Calculated results with some random noise added

crystal, system, functional, remark, result
4H-SiC, Cl_C-P_C pair, approximate HSE06, -, binding energy for Cl_C(0) + P_C(+1) → Cl_C–P_C(+1) -0.06 eV
monoclinic HfO2, single W atom replacing Hf directly beside O at an interstitial site, approximate HSE06, the host may rearrange around W_Hf–O_i(-3), energy gain upon W_Hf(-1) + O_i(-2) → W_Hf–O_i(-3) -0.18 eV
α-quartz SiO2, 1NN complex of F at an interstitial site with C on the O sublattice, approximate HSE06, C_O–F_i can rearrange into a lower defect; F_i can rearrange into a lower defect, equilibrium binding energy at mid-gap 2.97 eV
α-Al2O3, V_O-V_O pair, approximate HSE06, -, binding energy in the neutral charge state 0.4 eV